Surrogate-model predictions

Formula; Functional; Remark; Interfacial work of separation [J/m²]
tetragonal CoSn2(110) grown on cubic ScAs(100); ML-r2SCAN+rVV10; -; 1
C-terminated W2C(110) (ζ-Fe2N type) with a Ta(110) overlayer; ML-r2SCAN+rVV10; this method has passed no lab check, and failed one on pairs that react; 4.7
cubic GaSb(111)A grown on cubic InAs(111)A; ML-r2SCAN+rVV10; -; 1.5
LiYF4(101) (scheelite type) with a Cu(111) overlayer; ML-r2SCAN+rVV10; this method failed a lab check: a work of adhesion's change between two substrates; 0.4
tetragonal ZrSiS(001) grown on tetragonal LaOF(100); ML-r2SCAN+rVV10; this method failed a lab check: work of separation; 0.5
hexagonal K3Sb(0001) grown on tetragonal YVO4(110); ML-r2SCAN+rVV10; -; 0.6
I4/mmm Ba2ZrO4(001) on P4/nmm LaSF(001); ML-r2SCAN+rVV10; -; 0.7
hexagonal PdTe(10-10) grown on tetragonal CuAl2(110); ML-r2SCAN+rVV10; -; 1.5